compound	symmetry	case	theory	remark	acceptor level (-/0) above Ev [eV]
monoclinic Ti3O3N2	Cm, no. 8	point defect Ir_Ti	ML-DD-RSH-CAM	further charges may be stable	2.24
SrSe3	P-421m	Sr vacancy	ML-HSE06	further charges may be stable	0.38